Ag3Sb on GaP(001)
functional: ML-r²SCAN
areal energy density of the interface: 0.76 J/m^2

IrGa/InGaAs2 (001) contact
functional: ML-r²SCAN
areal energy density of the interface: 0.78 J/m^2

LaPb3 on Si(110)
functional: ML-r²SCAN
areal energy density of the interface: 0.63 J/m^2

VIr3/3C-SiC (110) contact
functional: ML-r²SCAN
areal energy density of the interface: 2.12 J/m^2

Ru2Si/CdSe (000-1) contact
functional: ML-r²SCAN
areal energy density of the interface: 1.22 J/m^2

ZrCr2/Si (001) contact, with segregated Ga
functional: ML-r²SCAN
areal energy density of the interface: 0.03 J/m^2

NiGa on CdSe(0001)
functional: ML-r²SCAN
areal energy density of the interface: 0.84 J/m^2

Ti5Ge3/diamond (110) contact
functional: ML-r²SCAN
areal energy density of the interface: 3.25 J/m^2

Hf5Ga3 on InAlAs2(001)
functional: ML-r²SCAN
areal energy density of the interface: -0.02 J/m^2

NbGe2/BeTe (001) contact
functional: ML-r²SCAN
areal energy density of the interface: 1.23 J/m^2

ScRh on Si(110), with segregated B
functional: ML-r²SCAN
areal energy density of the interface: 0.40 J/m^2

LaGa2 on CdSe(0001)
functional: ML-r²SCAN
areal energy density of the interface: -1.00 J/m^2

VB2/Si (001) contact, with segregated Al
functional: ML-r²SCAN
areal energy density of the interface: 1.57 J/m^2

Zr2Cu/AlGaAs2 (110) contact
functional: ML-r²SCAN
areal energy density of the interface: -0.52 J/m^2

TaV2/Ge (001) contact
functional: ML-r²SCAN
areal energy density of the interface: 0.37 J/m^2

ZrMo2/N-terminated diamond (001) contact
functional: ML-r²SCAN
areal energy density of the interface: 2.00 J/m^2

Zr3Si2 on diamond(111)
functional: ML-r²SCAN
areal energy density of the interface: 3.18 J/m^2

ScRh3/β-Ga2O3 (100) contact
functional: ML-r²SCAN
areal energy density of the interface: -1.08 J/m^2

Au3Cu/InAlAs2 (001) contact
functional: ML-r²SCAN
areal energy density of the interface: 0.49 J/m^2

TaN on α-Ga2O3(0001)
functional: ML-r²SCAN
areal energy density of the interface: -2.66 J/m^2

Pd2Si/β-Ga2O3 (001) contact
functional: ML-r²SCAN
areal energy density of the interface: 1.21 J/m^2

TiZn2 on AlP(001)
functional: ML-r²SCAN
areal energy density of the interface: 0.61 J/m^2

ScRu/GaAs (001) contact
functional: ML-r²SCAN
areal energy density of the interface: -0.37 J/m^2

TaRu/InGaAs2 (110) contact
functional: ML-r²SCAN
areal energy density of the interface: 0.51 J/m^2